Estimates, from a fitted model

# ML-estimated thermal conductivity k [W/m·K]; ML-estimated formation enthalpy [eV/atom]
EuAl2Se4 | 1.47 -1.5
EuAsAgS3 | 0.71 -0.9
In0.84B0.16N | 12.3 -0.18
RbAgI2 | 0.329 -1.0
As0.05Sb1.95S3 | 1.07 -0.28
Fe0.2Ni0.8AsSe | 8.5 -0.34
Rb3PS4 | 0.85 -1.2
Sb2AsO2 | 1.62 -0.9
AgPS2 | 0.72 -0.26
Cs3NaAg10Se7 | 0.218 -0.52
CuCo0.2Si1.8S4 | 2.03 -0.69
Zn2Si | 8.5 -0.06
Sr2P6O11 | 2.91 -2.5
Sb3S | 1.09 -0.14
tetragonal SbIn0.41Al0.59Se2 [I-42d] | 0.73 -0.56
Sr2GeS4 | 1.34 -1.6
Rb2HfSi2 | 2.09 -0.26
TiCoBi | 13.6 -0.36
cubic La3PrSb3 [I-43d] | 2.16 -1.2
Ga0.26In0.74As0.7Sb0.3 | 4.88 -0.25
triclinic Al2Ir5O13 [P-1] | 26.2 -1.4
CuCo0.45Sn1.55S4 | 1.01 -0.52
NaAlSi3Te8 | 0.74 -0.38
Cu3NbS3.81Se0.19 | 3.51 -0.71